Properties predicted by machine learning for materials that may not exist (not calculations):

cubic FeNi<sub>3</sub>(111) covered by hexagonal WN(10-10)
functional: ML-r²SCAN+rVV10
contact potential: -0.02 eV

Ba<sub>3</sub>Cd<sub>8</sub>Ge<sub>4</sub> (I4/mmm, no. 139)
functional: ML-r²SCAN
lowest plasmon: 10.7 eV

C<sub>3</sub>La<sub>2</sub>Nb<sub>4</sub>Si<sub>3</sub> (C2/c, no. 15)
functional: ML-r²SCAN
lowest plasma frequency: 2.10 eV

Cu<sub>5</sub>Te<sub>4</sub> (Amm2, no. 38)
functional: ML-r²SCAN
elastic constant (C33): 82 GPa